Neural-network predictions for real and hypothetical materials

ML-r²SCAN run on Sr8Be2GeSi5Nd4O28 [P-4] finished: ΔEf = -3.28 eV per atom
ML-r2SCAN+D4 run on Bi₂Ca₅Ge(410) surface [Pnma] finished: surface energy per unit area = 0.72 J m⁻²
ML-r²SCAN run on CoGaMo [I4mm] finished: plasma frequency ωp = 4.36 eV
ML-G0W0 with spin-orbit coupling run on Ac₂O₄Sr [Pnma] finished: predicted energy gap = 4.93 eV
ML-r2SCAN+rVV10 run on CrB-structured YSi (111) covered by Pb (111) (remark: this method failed a lab check) finished: interfacial work of separation = 1.17 J m⁻²
ML-r2SCAN+rVV10 run on Ta₂Se (001) (P4/nmm) deposited on CdS (101̄0) (P6₃mc) (remark: this method failed a lab check) finished: interfacial work of separation = 0.35 J m⁻²
ML-r²SCAN run on Au₂B₂Pd₇ [P6₃/mmc] finished: predicted energy gap = 0.00 eV
ML-r²SCAN run on Hf3Zr4Co2 [C2/m] finished: bulk modulus B = 105 GPa
ML-r2SCAN+rVV10 run on CrS3 [P21/m] finished: bulk modulus B = 34.4 GPa
ML-r2SCAN+U run on CoCrO4 [Cmcm], Co and Cr on each other's sites, charge: 0 finished: total energy change on exchanging the positions of two nearby atoms = 3.08 eV
ML-r2SCAN+rVV10 run on Sn2SeO3 [R-3m] finished: effective mass of electrons = 0.255 m₀
ML-HSE06 run on O₆SbScTi [P3̄1c], antisite titanium on the antimony sublattice (Ti_Sb) (remark: further charges may be stable) finished: acceptor level (0/-) above Ev = 0.86 eV
ML-HSE06 + SOC run on GaAs0.9375P0.0625/Al0.625Ga0.375As0.875Sb0.125 on GaP0.9375Sb0.0625(001) (remark: this method failed a lab check) finished: conduction band lineup (Al₀.₆₂₅Ga₀.₃₇₅As₀.₈₇₅Sb₀.₁₂₅ measured from GaAs₀.₉₃₇₅P₀.₀₆₂₅) = -0.29 eV
ML-r²SCAN run on Au₂GeRaSe₄(011) surface [P1] finished: VBM depth below vacuum = 5.42 eV
ML-r2SCAN, from the Fermi surface run on BGeY [P6̄m2] finished: average plasma frequency = 3.58 eV
ML-r2SCAN with HSE06's shift run on melt-quenched amorphous 42.9La₂O₃·42.9HfO₂·8.6PbO·5.7TeO₂ (remark: a learned potential made the glass; this method failed a lab check) finished: predicted Tauc gap = 4.15 eV
ML-r2SCAN+rVV10 run on TiO₂ (110) (rutile type) covered by Mg (0001) (remark: this method failed a lab check) finished: interfacial work of separation = 2.04 J m⁻²
ML-PBEsol run on HfTiGa2Mo2Fe2 [Cmmm] finished: predicted energy gap = 0.00 eV
ML-r2SCAN with HSE06's shift run on melt-quenched amorphous 68.1Ta₂O₅·18.5ZnO·13.4WO₃ (remark: a learned potential made the glass; this method failed a lab check) finished: predicted Tauc gap = 4.44 eV
ML-r2SCAN+rVV10 with HSE06 band edges run on PtSe₂ monolayer/ZrC (100) interface (remark: this method failed a lab check) finished: barrier height ΦBn = 0.49 eV
ML-r²SCAN run on Cu₂₀Li₂Mg₃O₁₅ [P2/c] finished: static εr = 10.7
ML-r²SCAN run on melt-quenched amorphous Si₀.₆₇Zr₀.₃₃O₀.₄₉₄N₁.₀₀₄ (remark: a learned potential made the glass) finished: static k value = 13.4
ML-r2SCAN, quasi-harmonic to first order run on Co₄FeSb [P3m1] finished: mean linear thermal expansion coefficient at 300 K from r2SCAN = 12.7 10⁻⁶/K
ML-r2SCAN+rVV10 run on Pm-3m LuPd(100) on Pnma Ba3GeO(010) (remark: this method failed a lab check) finished: interfacial work of separation = 1.37 J m⁻²
ML-RPBE run on Mo₄Na₃O₁₂(301) surface [Im3̄] finished: E_ads(H) from RPBE = -0.43 eV
ML-r2SCAN+rVV10 run on Pu₂Te₆Tl₃Zr [P1] finished: ΔEf = -0.96 eV per atom
ML-r2SCAN with HSE06 band edges run on GeLi₂Na₄S₂Sb [P1], molybdenum substituting for lithium (Mo_Li) (remark: further charges may be stable) finished: donor level (+/0) above Ev = 0.88 eV
ML-r²SCAN run on In on amorphous Al2O3 with 7 O/nm² between them (remark: a learned potential made the glass; this method failed a lab check) finished: effective metal work function = 4.96 eV
ML-r²SCAN run on crystalline Cr₃Be in contact with amorphous HfSiO₄, with 4.5 O/nm² at the interface (remark: a learned potential made the glass; this method failed a lab check) finished: effective metal work function = 4.59 eV
ML-r²SCAN run on amorphous SiO2/HfO2 with an oxide layer of 50% Mg and 50% Gd (remark: a learned potential made the glass; this method failed a lab check; the HfO2 is largely crystalline) finished: change in threshold voltage = -0.399 V
ML-RPBE run on Co₂Hf₃(211) surface [P4/mbm] finished: E_ads(N) from RPBE = -2.33 eV
ML-HSE06 run on AsPt₄Sr₂Te₃ [P4̄m2] finished: predicted energy gap = 0.00 eV